A fitted model's guesses for real and hypothetical materials (not first-principles results):

[ML-r²SCAN] CuSn (110) surface (P4/mmm): E_vac − EF = 4.34 eV
[ML-r²SCAN] TiPdGe/6H-SiC(000-1) Schottky contact: interfacial energy = 1.17 J m⁻²
[an ML model of a dielectric-dependent hybrid + SOC] β-Ga2O3/β-Al0.75In0.5Ga0.75O3 on β-Al0.5Ga1.5O3(001) (remark: this method failed a lab check): electron barrier from β-Ga2O3 into β-Al0.75In0.5Ga0.75O3 = 0.00 eV
[ML-r²SCAN] Ti4GaGe (Pmma): Drude plasma frequency = 2.28 eV
[ML-r²SCAN] Tb2Ag2Pb (P4/mbm), one lead and one silver atom with their lattice sites swapped, charge: 0: close anti-site pair energy = 0.66 eV
[ML-r²SCAN] HoMg2 (P63/mmc): Drude plasma frequency = 3.28 eV
[ML-r²SCAN+rVV10] Cd(0001) on Mo5Si3(101) (W5Si3 structure) (remark: this method failed a lab check): work of separation W_sep = 2.03 J m⁻²
[ML-HSE] Sr2V2O7 (001) surface (P-1), from the bulk band edges: ionization potential = 7.51 eV
[ML-r²SCAN, quasi-harmonic to first order] La3Ni2Zn (P2_1/c): direction-averaged linear expansion coefficient αL(300 K) computed with the r2SCAN functional = 12.2 ×10⁻⁶ K⁻¹
[ML-r²SCAN] ZnZrSb2O8 (P2): ε∞ = 4.27
[ML-r²SCAN+rVV10] Li6P2SeO8 (P1): hole effective mass = 8.1 m_0
[ML-r²SCAN+U] KMn3O6 (C2/m): electron effective mass m* = 3.2 m_0